Surrogate-model predictions

When B interstitial migration in monoclinic HfO₂ (charge state +1) is calculated with ML-predicted r2SCAN, the migration barrier is 1.13 eV.
We ran estimated HSE06 on a Se atom occupying a Si lattice site paired with a S atom occupying a C lattice site in 4H-SiC (remark: shallow levels aren't counted) and found that its trap level Et − Ev (2+/+) is 2.21 eV.